{"compound": "Pd3Pt2Ga2", "space_group": "C2/m", "method": "ML-DFT (r2SCAN)", "stiffness matrix element C11 [GPa]": 237}
{"compound": "RhMnCoPt", "space_group": "Pmmm", "method": "ML-DFT (r2SCAN)", "stiffness matrix element C11 [GPa]": 266}
{"compound": "Sc3Zn2Zr2", "space_group": "Cmmm", "method": "ML-DFT (r2SCAN)", "stiffness matrix element C11 [GPa]": 122}
{"compound": "Ti10MnAl3Pd4", "space_group": "Cmmm", "method": "ML-DFT (r2SCAN)", "stiffness matrix element C11 [GPa]": 214}
{"compound": "MnZn2Ga", "space_group": "P4/mmm", "method": "ML-DFT (r2SCAN)", "stiffness matrix element C11 [GPa]": 161}
{"compound": "HgGe4SbO4F9", "space_group": "P1", "method": "ML-DFT (r2SCAN)", "stiffness matrix element C11 [GPa]": 41}
{"compound": "Gd4YAg3Pd3Au5", "space_group": "P4mm", "method": "ML-DFT (r2SCAN)", "stiffness matrix element C11 [GPa]": 134}
{"compound": "Hf2Ta2In10B3W4", "space_group": "I-42m", "method": "ML-DFT (r2SCAN)", "stiffness matrix element C11 [GPa]": 239}
{"compound": "BaIn26Rh8", "space_group": "Pmm2", "method": "ML-DFT (r2SCAN)", "stiffness matrix element C11 [GPa]": 132}
{"compound": "Y3RhFe2Sn3", "space_group": "P-43m", "method": "ML-DFT (r2SCAN)", "stiffness matrix element C11 [GPa]": 140}
{"compound": "Nb4GaO", "space_group": "P4/mcc", "method": "ML-DFT (r2SCAN)", "stiffness matrix element C11 [GPa]": 306}
{"compound": "SrYSn4IrPt", "space_group": "Pmm2", "method": "ML-DFT (r2SCAN)", "stiffness matrix element C11 [GPa]": 130}
{"compound": "Ta8BiMo8P7O48", "space_group": "R3m", "method": "ML-r2SCAN+U", "stiffness matrix element C11 [GPa]": 290}
{"compound": "Y3Ag3Te2Se3S", "space_group": "P2_1", "method": "ML-DFT (r2SCAN)", "stiffness matrix element C11 [GPa]": 93}
{"compound": "CoAuMg5", "space_group": "P4/mmm", "method": "ML-DFT (r2SCAN)", "stiffness matrix element C11 [GPa]": 101}
{"compound": "Sr2InPoS5", "space_group": "Cmc21", "method": "ML-DFT (r2SCAN)", "stiffness matrix element C11 [GPa]": 84}
{"compound": "CsCu4Sn2", "space_group": "R-3m", "method": "ML-r2SCAN+rVV10", "stiffness matrix element C11 [GPa]": 107}
{"compound": "TiPt3Sb5", "space_group": "P2_1/c", "method": "ML-DFT (r2SCAN)", "stiffness matrix element C11 [GPa]": 191}
{"compound": "ScTi2Mn", "space_group": "F-43m", "method": "ML-DFT (r2SCAN)", "stiffness matrix element C11 [GPa]": 112}
{"compound": "Ca3BiRhO6", "space_group": "R-3c", "method": "ML-DFT (r2SCAN)", "stiffness matrix element C11 [GPa]": 175}
{"compound": "CaSiN2", "space_group": "I-42d", "method": "ML-DFT (r2SCAN)", "stiffness matrix element C11 [GPa]": 314}
{"compound": "SrPdZnIn2", "space_group": "P4/nmm", "method": "ML-DFT (r2SCAN)", "stiffness matrix element C11 [GPa]": 86}
{"compound": "Ba2Ag", "space_group": "C2/m", "method": "ML-DFT (r2SCAN)", "stiffness matrix element C11 [GPa]": 20}
{"compound": "La6Al2CO", "space_group": "Fm-3m", "method": "ML-DFT (r2SCAN)", "stiffness matrix element C11 [GPa]": 125}
{"compound": "Sc2AsAl9", "space_group": "P4/mmm", "method": "ML-DFT (r2SCAN)", "stiffness matrix element C11 [GPa]": 147}
{"compound": "Ca2Ru2GeGa", "space_group": "P4mm", "method": "ML-DFT (r2SCAN)", "stiffness matrix element C11 [GPa]": 148}
{"compound": "CaReFeC2", "space_group": "I-4m2", "method": "ML-DFT (r2SCAN)", "stiffness matrix element C11 [GPa]": 269}
{"compound": "AlRh2Zn3", "space_group": "P2_1/m", "method": "ML-DFT (r2SCAN)", "stiffness matrix element C11 [GPa]": 245}
{"compound": "Ba2Pd3Ga", "space_group": "Cmcm", "method": "ML-DFT (r2SCAN)", "stiffness matrix element C11 [GPa]": 77}
{"compound": "SrSnGe", "space_group": "Pnma", "method": "ML-DFT (r2SCAN)", "stiffness matrix element C11 [GPa]": 57}
{"compound": "Nb7Rh", "space_group": "I4/mmm", "method": "ML-DFT (r2SCAN)", "stiffness matrix element C11 [GPa]": 284}
{"compound": "cerium monoxide", "space_group": "P4/nmm", "method": "ML-r2SCAN+rVV10", "stiffness matrix element C11 [GPa]": 184}